Estimates, from a fitted model

For each compound: ML-estimated thermal conductivity [W/(cm K)]; ML-estimated mean atomic volume [Å³]
WS<sub>0.77</sub>Se<sub>1.23</sub> 0.366 19.29
orthorhombic CsAgSe (space group Pnma) 0.0051 34.0
cubic Li<sub>0.03</sub>K<sub>0.97</sub>LaTi<sub>2</sub>O<sub>6</sub> (space group Pm-3m) 0.0314 12.18
CaZr<sub>0.95</sub>Hf<sub>0.05</sub>S<sub>3</sub> 0.0167 21.9
TbInS<sub>3</sub> 0.0120 21.9
K<sub>6</sub>Ta<sub>2</sub>PtSe<sub>9</sub> 0.0066 30.4
Gd0.148Zr0.852O1.926 0.0224 12.03
Li0.93Ag0.07InSe2 0.0286 25.4
As<sub>1.9</sub>CuP<sub>0.1</sub>O<sub>6</sub> 0.064 10.93
PbS<sub>0.31</sub>Se<sub>0.69</sub> 0.0139 27.9
Fe<sub>3</sub>As<sub>8</sub>S 0.056 16.21
Ce<sub>2</sub>AgBr<sub>7</sub> 0.0056 30.3
SnCl<sub>4</sub> 0.0125 31.7
ScAsO<sub>4</sub> 0.093 11.30
BaCS<sub>3</sub> 0.0108 24.3
Cu<sub>3</sub>NbS<sub>3.7</sub>Se<sub>0.3</sub> 0.0319 20.4